These calculated values have been blurred a little, so none is exact

## 4H-SiC, gallium-scandium pair (Ga_Si–Sc_Si)
approximate HSE06 results
transition level above valence band (-1/-2): 1.09 eV

## zinc-blende GaAs [F-43m], Cu on Ga's site next to Si on As's site
approximate HSE06 results
remark: Cu_Ga–Si_As can rearrange into a lower defect
binding energy (positive if they attract) (Cu_Ga(-1) + Si_As(-1) → Cu_Ga–Si_As(-2)): -0.08 eV

## HfO2 [Pca21], C on O's site next to Y on Hf's site
approximate HSE06 results
transition level above valence band (-2/-3): 3.48 eV

## sapphire (Al₂O₃), magnesium-silicon pair (Mg_Al–Si_Al)
approximate HSE06 results
remark: some electrons of Mg_Al–Si_Al(-4) may be the host's own; some electrons of Si_Al(-3) may be the host's own
binding energy (positive if they attract) (Mg_Al(-1) + Si_Al(-3) → Mg_Al–Si_Al(-4)): -0.53 eV

## diamond cubic Si [Fd-3m], Te on Si's site next to interstitial O
approximate HSE06 results
transition level below conduction band (+2/+1): -0.07 eV

## wurtzite GaN, germanium-phosphorus pair (Ge_Ga–P_N)
approximate HSE06 results
binding energy (positive if they attract) (between neutral defects): 0.59 eV

## HfSiO4 [I41/amd], La on Hf's site next to La on Hf's site
approximate HSE06 results
binding energy (positive if they attract) (La_Hf(0) + La_Hf(0) → La_Hf–La_Hf(0)): -0.24 eV

## HfZrO₄ [Pc, monoclinic], carbon-tungsten pair (C_O–W_Hf), an ordered alloy
approximate HSE06 results
remark: some electrons of C_O–W_Hf(-5) may be the host's own; some electrons of W_Hf(-6) may be the host's own; W_Hf(-6) may not be converged; the host may rearrange around W_Hf(-6)
binding energy (positive if they attract) (Fermi level at the conduction band's bottom): -0.55 eV